# Learned estimates of DFT results for real and hypothetical materials

interface of In0.8125Ga0.1875As with InAs0.4375P0.5625, coherently strained to (001)-oriented In0.625Al0.375As
functional: ML-HSE06+SOC
remark: this method failed a lab check
E_c(InAs0.4375P0.5625) - E_c(In0.8125Ga0.1875As): 0.2 eV

BaSc2NiO5 (Immm)
functional: ML-r2SCAN+U and HSE06
electronic dielectric constant: 4.3

orthorhombic PrMnO3
functional: ML-r2SCAN+U
incompressibility: 165 GPa

double perovskite Sr2ErMoO6, (0 1 0) surface plane
functional: ML-r²SCAN
specific surface energy: 1.2 J/m2

amorphous Ta62Mg32Al6 oxide
functional: ML-r2SCAN with HSE06's shift
remark: a learned potential made the glass; this method failed a lab check
predicted Tauc optical gap: 4.9 eV

MoSi2-type OsAl2(001)/monoclinic Ga2O3(100) interface
functional: ML-r2SCAN+rVV10
remark: this method failed a lab check
work of separation (WoS): 1.8 J/m2

non-crystalline Al2O3-La2O3-SiO2-TiO2 (molar ratio 37.9:23.4:27.4:11.3)
functional: an ML model of a learned potential
specific mass: 4.0 g/cm3

film of Ho on β-Ga2O3(100)
functional: ML-r2SCAN with HSE06 band edges
remark: this method failed a lab check; 4f levels left out
barrier height Φ_Bn: 0.1 eV

Ce1 Cs3 La3 S8 (No. 166), (11-20) surface plane
functional: ML-r2SCAN+rVV10
ionization energy: 4.3 eV

non-crystalline Al0.71Hf0.29O0.29N0.91
functional: ML-r2SCAN+rVV10
remark: a learned potential made the glass
per-atom formation energy: -1.9 eV atom⁻¹

Ba3 Mg1 O8 Si2 (No. 15), (1 0 0) surface plane
functional: ML-r²SCAN
ionization energy: 5.4 eV

B1 Mg1 N1 Ni1 (No. 129)
functional: ML-r²SCAN
incompressibility: 178 GPa

Fr1 H1 (No. 225)
functional: ML-r²SCAN
r2SCAN electronic dielectric constant: 3.2

I3 Rh1 S6 (No. 167)
functional: ML-r2SCAN+rVV10
mean κ_lat at 300 K with no phonon–isotope scattering (r2SCAN phonon BTE): 1.2 W m-1 K-1

cubic ScPd3(100)/orthorhombic BaNb2O6(010) interface, fit 2
functional: ML-r2SCAN+rVV10
remark: this method failed a lab check
work of separation (WoS): 1.5 J/m2

La1 Ni4 O24 Te4 Y3 (No. 160), (11-20) surface plane, from the bulk band edges
functional: ML-r²SCAN
ionization energy: 6.0 eV